Approximate values from a learned model for materials that may not exist (not first-principles results):

crystal & theory & remark & barrier height ΦBn [eV] \\
\hline
single-layer BiOCl contacted by VTe2 & ML-r2SCAN+rVV10 with HSE06 band edges & this method failed a lab check & 0.18 \\
monolayer ZrS2 on IrO2(110) & ML-r2SCAN+rVV10 with HSE06 band edges & this method failed a lab check & 0.86 \\
single-layer antimonene contacted by IrO2(110) & ML-r2SCAN+rVV10 with HSE06 band edges & this method failed a lab check & 0.81 \\
single-layer SnSe2 contacted by Co(10-10) & ML-r2SCAN+rVV10 with HSE06 band edges & this method failed a lab check & 0.33 \\
monolayer Bi2Se3 on Tl(0001) & ML-r2SCAN+rVV10 with HSE06 band edges & this method failed a lab check & -0.89 \\
single-layer WS2 contacted by Ta2Se & ML-r2SCAN+rVV10 with HSE06 band edges & this method failed a lab check & 0.25 \\
single-layer PdS2 contacted by PtTe & ML-r2SCAN+rVV10 with HSE06 band edges & this method failed a lab check & 0.83 \\
single-layer ZrS2 contacted by Cu(100) & ML-r2SCAN+rVV10 with HSE06 band edges & this method failed a lab check & 0.37 \\
single-layer SnO contacted by Zr(10-10) & ML-r2SCAN+rVV10 with HSE06 band edges & this method failed a lab check & 1.88 \\
monolayer ZrSe3 on Tl(10-10) & ML-r2SCAN+rVV10 with HSE06 band edges & this method failed a lab check & 0.38 \\
single-layer ZrSe2 contacted by Os(10-10) & ML-r2SCAN+rVV10 with HSE06 band edges & this method failed a lab check & 0.43 \\
monolayer WSSe (S side down) on Au(110) & ML-r2SCAN+rVV10 with HSE06 band edges & this method failed a lab check & 0.48 \\
single-layer MoS2 contacted by TiS2 & ML-r2SCAN+rVV10 with HSE06 band edges & this method failed a lab check & 1.61 \\
single-layer PtTe2 contacted by IrTe2 & ML-r2SCAN+rVV10 with HSE06 band edges & this method failed a lab check & 0.74 \\
single-layer ZrS3 contacted by 1T-TaS2 & ML-r2SCAN+rVV10 with HSE06 band edges & this method failed a lab check & 0.64 \\
single-layer WSSe (S side down) contacted by Ti2CCl2 & ML-r2SCAN+rVV10 with HSE06 band edges & this method failed a lab check & 0.72 \\